Estimated by a model fitted to DFT

We ran ML-r²SCAN+rVV10 on a Mg(0001) coating on InTaO4(−111) (remark: this method failed a lab check: a work of adhesion's change between two substrates) and found that its interface separation energy is 1.73 J/m^2. When Y4C5(110) grown on CdF2(111) is calculated with ML-r²SCAN+rVV10 (remark: this method failed a lab check: work of separation), the work of separation per unit area is 2.03 J/m^2. We ran ML-r²SCAN+rVV10 on a Ca(001) coating on LaGaO3(010) (remark: this method failed a lab check: a work of adhesion's change between two substrates) and found that its interface separation energy is 3.36 J/m^2. When ZrSi2(010) grown on Li3NbO4(100) is calculated with ML-r²SCAN+rVV10 (remark: this method failed a lab check: work of separation), the work of separation per unit area is 1.41 J/m^2. We ran ML-r²SCAN+rVV10 on P63mc Ru7B3(10-10) on Pm-3m YbIn(100) and found that its work of separation per unit area is 3.2 J/m^2. We ran ML-r²SCAN+rVV10 on CrN(100) grown on CaCN2(01-12) and found that its work of separation per unit area is 0.9 J/m^2. When ThP(100) grown on AuZn(100) is calculated with ML-r²SCAN+rVV10, the work of separation per unit area is 1.83 J/m^2. We ran ML-r²SCAN+rVV10 on P4132 Nb3Al2C(100) on P21/c TaON(100) (remark: this method failed a lab check: work of separation) and found that its work of separation per unit area is 2.53 J/m^2. When P4/mmm MnPd(110) on Fd-3m HfMo2(111) is calculated with ML-r²SCAN+rVV10, the work of separation per unit area is 4 J/m^2. We ran ML-r²SCAN+rVV10 on HgCdO2(100) grown on Dy2O2Te(101) and found that its work of separation per unit area is 1.2 J/m^2. When HfSi(001) grown on Yb(110) is calculated with ML-r²SCAN+rVV10, the work of separation per unit area is 2.08 J/m^2. We ran ML-r²SCAN+rVV10 on Pm-3m ZrRu(111) on F-43m AlAs(111)A (remark: this method failed a lab check: work of separation) and found that its work of separation per unit area is 3.5 J/m^2.